F6 Hf1 Na2 (P-62m, No. 189) by ML-r²SCAN → max. e31,f (clamped film) 0.46 C/m²